# Learned estimates of DFT results for known or invented materials

Fd-3m LaNi2(111) on Pna21 BeSiN2(100) by ML-r²SCAN+rVV10 (remark: this method failed a lab check) => work of separation per unit area 2.70 J/m2
trigonal calcium magnesium nitride (10-11) deposited on rhombohedral bismuth selenide (0001) by ML-r²SCAN+rVV10 (remark: this method failed a lab check) => work of separation per unit area 0.49 J/m2
P4/nmm SnO(001) on P63/mmc MoSe2(0001) by ML-r²SCAN+rVV10 (remark: this method failed a lab check) => work of separation per unit area 0.28 J/m2
R-3m LiCoO2(0001) on Fd-3m MgAl2O4(111) by ML-r²SCAN+rVV10 (remark: this method failed a lab check) => work of separation per unit area 3.33 J/m2
rhombohedral AgScO2(01-12) deposited on monoclinic hafnium oxide (11-1) by ML-r²SCAN+rVV10 (remark: this method failed a lab check) => work of separation per unit area 1.46 J/m2
P4/nmm BiOI(001) on P-421m BaSe3(001) by ML-r²SCAN+rVV10 (remark: this method failed a lab check) => work of separation per unit area 0.19 J/m2
hexagonal beryllium oxide (11-20) deposited on trigonal SrZn2P2(0001) by ML-r²SCAN+rVV10 (remark: this method failed a lab check) => work of separation per unit area 0.50 J/m2
P6/mmm ZrB2(10-11) on P6/mmm TaB2(10-12), fit 4 by ML-r²SCAN+rVV10 (remark: this method failed a lab check) => work of separation per unit area 4.12 J/m2
cubic vanadium dihydride (110) deposited on cubic germanium telluride (100) by ML-r²SCAN+rVV10 (remark: this method failed a lab check) => work of separation per unit area 1.47 J/m2
C2/m Ni3Sn4(100) on I4/mmm Sr4P2O(001) by ML-r²SCAN+rVV10 (remark: this method failed a lab check) => work of separation per unit area 1.62 J/m2
cubic MgAu(100) deposited on chalcopyrite silver indium telluride (001) by ML-r²SCAN+rVV10 (remark: this method failed a lab check) => work of separation per unit area 1.47 J/m2
cubic sodium chloride (100) deposited on cubic Ni3Ge(110), coincidence cell 3 by ML-r²SCAN+rVV10 (remark: this method failed a lab check) => work of separation per unit area 0.89 J/m2